{"compound": "Nb4RuCu2", "space_group": "R-3m", "method": "ML-r2SCAN meta-GGA", "lowest plasma frequency ωp [eV]": 3.7}
{"compound": "ZnGe2Al2", "space_group": "C2/c", "method": "ML-r2SCAN meta-GGA", "lowest plasma frequency ωp [eV]": 2.3}
{"compound": "Sc9NiAg6As9Pt2", "space_group": "P-42m", "method": "ML-r2SCAN meta-GGA", "lowest plasma frequency ωp [eV]": 0.9}
{"compound": "LuNbGe", "space_group": "P4/nmm", "method": "ML-r2SCAN meta-GGA", "lowest plasma frequency ωp [eV]": 2.5}
{"compound": "Ti2FeZn9", "space_group": "Pm", "method": "ML-r2SCAN meta-GGA", "lowest plasma frequency ωp [eV]": 2.1}
{"compound": "Ba2Ag2Cu15", "space_group": "R-3m", "method": "ML-r2SCAN meta-GGA", "lowest plasma frequency ωp [eV]": 3.6}
{"compound": "Y2AlInCo2CN", "space_group": "P4mm", "method": "ML-r2SCAN meta-GGA", "lowest plasma frequency ωp [eV]": 1.7}
{"compound": "Cu14GaSn", "space_group": "Amm2", "method": "ML-r2SCAN meta-GGA", "lowest plasma frequency ωp [eV]": 6.1}
{"compound": "Y5P4Ge", "space_group": "Immm", "method": "ML-r2SCAN meta-GGA", "lowest plasma frequency ωp [eV]": 2.1}
{"compound": "LiAg3Hg2Br2", "space_group": "Pm", "method": "ML-r²SCAN+rVV10", "lowest plasma frequency ωp [eV]": 0.7}
{"compound": "VTaB2", "space_group": "P4/mmm", "method": "ML-r2SCAN meta-GGA", "lowest plasma frequency ωp [eV]": 4.1}
{"compound": "Pt9GaSn2", "space_group": "Pbam", "method": "ML-r2SCAN meta-GGA", "lowest plasma frequency ωp [eV]": 2.0}